Antisite Se on the In sublattice in orthorhombic SrIn$_2$Se$_4$ in Fddd was studied in ML-r2SCAN+rVV10 with HSE06 band edges (remark: further charges may be stable), where its charge-state transition level (0/-) referenced to the VBM equals 1.22 eV. Within ML-r2SCAN with HSE06 band edges, a Rh-on-O substitution in trigonal potassium tellurite in P$\bar{3}$ (remark: further charges may be stable) is found to have a charge-state transition level (0/-) referenced to the VBM of 3.29 eV.